## Ni8PtIn18O36 (C2/m), (21-1) surface
ML-r2SCAN+rVV10 results
ionisation energy: 4.86 eV

## I4/mmm SrGa4(112) on P63/mmc GaS(0001)
ML-r2SCAN+rVV10 with HSE06 band edges results
remark: this method failed a lab check
n-type barrier height: 0.17 eV

## Mg3Hf on an amorphous ZrO2 substrate
ML-DFT-r2SCAN results
remark: a learned potential made the glass; this method failed a lab check
WF_eff: 3.52 eV

## YHfTiOx glass (Y:Hf:Ti = 48:31:21)
ML-r2SCAN+rVV10 results
remark: a learned potential made the glass
modulus of elasticity: 127 GPa

## TiGa3 on Cd2SeTe(001)
ML-r2SCAN with HSE06 band edges results
remark: this method failed a lab check
n-type barrier height: -0.03 eV

## Ag3Ga2P3 (Pm)
ML-r2SCAN+rVV10 results
plasma energy: 1.32 eV

## MnZrPt2Bi2 (I-42d)
ML-DFT-r2SCAN results
bulk modulus K: 111 GPa

## HfTi4Pd (C2/c)
ML-DFT-r2SCAN results
bulk modulus K: 124 GPa

## cubic chromic anhydride (Pm-3m, cubic), (110) surface
ML-RPBE results
energy of sulfur adsorption with the revised Perdew–Burke–Ernzerhof (RPBE) functional: 0.94 eV

## tetragonal PbBiGa3Sc (I4mm, tetragonal)
ML-r2SCAN+rVV10 results
shear modulus μ: 20.2 GPa

## TeSe2O6 (P21), at 300 K
ML-DFT-r2SCAN results
isotopically pure lattice thermal conductivity: 1.52 W/m·K

## tetragonal MnMg4Sb18Te5O39 (P42nm, tetragonal)
ML-r2SCAN+rVV10 results
electron effective mass: 1.11 m₀

## β-(In0.25Ga0.75)2O3/β-AlGaO3 heterostructure, coherently strained to (010)-oriented β-Al0.75In0.25GaO3
an ML model of a dielectric-dependent hybrid with spin–orbit coupling results
remark: this method failed a lab check
band offset VBM(β-In0.5Ga1.5O3) − VBM(β-AlGaO3): 0.06 eV

## BaPb3Cu2O6 (P21/c), (111) surface
ML-DFT-r2SCAN results
surface formation energy: 0.44 J m⁻²

## triclinic Nb2Ca4O9 (P1, triclinic)
ML-DFT-r2SCAN results
bulk modulus K: 124 GPa

## monoclinic Nb2CdPb3O9 (P21/c, monoclinic)
ML-r2SCAN+U results
hole effective mass: 1.59 m₀

## film of TaB2(10-12) [P6/mmm] on YCuO2(11-20) [P63/mmc]
ML-r2SCAN+rVV10 with HSE06 band edges results
remark: this method failed a lab check
n-type barrier height: 1.60 eV

## Ge(111)–MgB2 interface
ML-DFT-r2SCAN results
interfacial energy σ: 0.83 J m⁻²

## tetragonal Y4CrO5 (P4/n, tetragonal)
ML-HSEsol results
remark: without LO-TO splitting
top zone-centre optical mode: 557 cm-1

## EuTa7O19 (P6322)
ML-r2SCAN and HSE06 results
high-frequency dielectric constant: 4.64

## monoclinic GeIrSe (P21, monoclinic), chlorine-for-selenium substitution (ClSe)
ML-r2SCAN with HSE06 band edges results
remark: further charges may be stable
charge-state transition level (1+/0) referenced to the VBM: 0.73 eV

## NiSi2(111)/ML ZrS3 contact
ML-r2SCAN+rVV10 results
W_ad (unrelaxed): 0.37 J m⁻²

## film of CaCrO4(110) [I41/amd] on B6As(01-12) [R-3m]
ML-r2SCAN+rVV10 with HSE06 band edges results
band offset VBM(CaCrO4) − VBM(B6As): -2.03 eV

## La-Si-Al-O-N glass (cation ratio La:Si:Al = 44:42:14, N/(N+O) = 0.31)
an ML model of a learned potential results
ρ_mass: 4.67 g cm⁻³

## aluminum scandium oxide glass (Al0.82Sc0.18O1.5)
ML-DFT-r2SCAN results
remark: a learned potential made the glass
energy of formation per atom: -3.22 eV per atom

## bilayer HfTe3
ML-r2SCAN+rVV10 results
remark: this method failed a lab check
energy per unit area required to separate the layers: 0.381 J m⁻²

## orthorhombic strontium yttrate (Cmcm, orthorhombic), copper-for-yttrium substitution (CuY), growth conditions giving the lowest defect formation energy
ML-r2SCAN with HSE06 band edges results
remark: further charges may be stable
formation energy with the Fermi level at midgap: 1.06 eV

## crystalline Mo3ZrC4 on amorphous ZrO2
ML-DFT-r2SCAN results
remark: a learned potential made the glass
W_sep (unrelaxed): 1.82 J m⁻²

## tetragonal Pd6RhCr (P4/mmm, tetragonal)
ML-DFT-r2SCAN results
bulk modulus K: 181 GPa

## cubic Cu3La3As4 (I-43d, cubic), lithium interstitial (Li_i)
an ML model of the study of a defect (r2SCAN+rVV10, against HSE06's band edges) results
remark: further charges may be stable
mid-gap defect formation energy in the most favourable chemical-potential limit: 1.87 eV

## K2Zn2PdO4 (Pbam)
ML-DFT-r2SCAN results
bulk modulus K: 64 GPa

## TiCu2Al on ZnTe(001)
ML-r2SCAN with HSE06 band edges results
remark: this method failed a lab check
n-type barrier height: 1.11 eV